Output of a DFT surrogate for materials that may not exist:

Task: estimate the ML-r2SCAN+rVV10, without spin-orbit coupling, over all directions result for AsCO₆Si (C2, monoclinic).
Answer: mean electron effective mass 4.7 m_e